Surrogate-model predictions

| compound | symmetry | case | functional | remark | result |
|---|---|---|---|---|---|
| monoclinic HfO2 | - | P_O-V_Hf complex | ML-estimated HSE06 | shallow levels aren't counted | location of ε(-1/-3) above the valence band edge 3.55 eV |
| 4H-SiC | P63mc | 1NN complex of substitutional As on the Si site with the Pt_C substitutional defect | ML-estimated HSE06 | shallow levels aren't counted | transition level above valence band (0/-1) 2.48 eV |
| wurtzite GaN | - | magnesium on the gallium site next to a missing gallium atom | ML-estimated HSE06 | shallow levels aren't counted | thermodynamic -2/-3 level above the valence band 2.14 eV |
| wurtzite AlN | P63mc | nearest-neighbor pair of a Co_i interstitial and tin substituting for aluminum | surrogate HSE06 | shallow levels aren't counted | location of ε(+2/+1) above the valence band edge 3.55 eV |
| rutile GeO2 | P42/mnm | Ti_Ge-Ni_i complex | ML-HSE06 | shallow levels aren't counted | ε(+1/0) − E_V 3.01 eV |
| alpha-Al2O3 | R-3c | 1NN complex of the Li-on-Al substitution with substitutional Fe on the Al site | surrogate HSE06 | shallow levels aren't counted | thermodynamic +3/+2 level above the valence band 0.08 eV |
| Hf0.5Zr0.5O2 in hafnia's polar orthorhombic form, with Hf and Zr in alternate (001) planes | - | Y at a site normally held by Hf and Li occupying one Hf site side by side | estimated HSE06 | shallow levels aren't counted | transition level above valence band (-1/-2) 1.44 eV |
| diamond | - | nearest-neighbor pair of a Ti_C substitution and a germanium atom occupying a carbon site | ML-predicted HSE06 | shallow levels aren't counted | +1/0 thermodynamic level (from VBM) 2.07 eV |